Output of a DFT surrogate for real and hypothetical materials:

Crystal & Symmetry & Case & Theory & Remark & Result \\
\hline
Yb2O3 (ytterbia) & C2/m & interstitial Li atom (Li_i), in the growth that favours it most & ML-r2SCAN with HSE06 band edges & further charges may be stable & formation energy ΔEf with the Fermi level at the center of the bandgap 0.26 eV \\
ZnMo3F20 & P-1 & - & ML-r2SCAN+U & - & ΔEf -2.53 eV/atom \\
Sc2PdMgO6 (1-10) & P-1 & - & ML-r2SCAN & - & VBM depth below vacuum 6.10 eV \\
Os3La/a-ZrO2 stack, interfacial oxygen 2 nm⁻² & - & - & ML-r2SCAN & a learned potential made the glass; this method failed a lab check & effective work function 3.68 eV \\
Ba2EuBiO6 & P21/c & - & ML-r2SCAN and HSE06 & - & static dielectric constant ε0 21.8 \\
Sr (strontium) & P63/mmc & dilute Pd solute & ML-r2SCAN & - & solution energy referenced to the solute's elemental chemical potential -0.48 eV \\
WPtPd2Th & R3m & - & ML-r2SCAN & - & plasma frequency 4.10 eV \\
Se48Si38Ge14 glass & - & - & ML-r2SCAN with HSE06's shift & a learned potential made the glass; this method failed a lab check & estimated optical band gap (Tauc) 1.70 eV \\
Pd3Mn3Ge2 & R3m & - & ML-r2SCAN & - & shear modulus 27.6 GPa \\
Sb8H11Br3Lu & P-1 & - & ML-r2SCAN+rVV10 & - & conduction-band effective mass 0.68 m₀ \\
Hg0.3125Zn0.6875S0.375Te0.625/MgS0.4375Te0.5625, pseudomorphic on In0.7Al0.3As(001) & - & - & ML-HSE06 with spin–orbit coupling & this method failed a lab check & hole barrier from Hg0.3125Zn0.6875S0.375Te0.625 into MgS0.4375Te0.5625 0.60 eV \\
Cd2HgSe2S & Cmc21 & substitutional N impurity at the S site (N_S), in the growth that favours it most & ML-r2SCAN+rVV10 with HSE06 band edges & further charges may be stable & formation energy ΔEf with the Fermi level at the center of the bandgap 3.78 eV \\
OsNb15P16 & Fmm2 & - & ML-r2SCAN & - & estimated energy gap 0.00 eV \\
amorphous Mo37In34Sn29 oxide & - & - & ML-r2SCAN+rVV10 & a learned potential made the glass & energy of formation -2.00 eV/atom \\
NiTa2Si & Amm2 & - & ML-r2SCAN & - & plasma frequency 3.86 eV \\
CaTlAl3O7 & P-1 & - & an ML model of a calculation of effective masses (r2SCAN on HSE06's structure, without spin-orbit coupling) & - & average hole effective mass 4.6 m₀ \\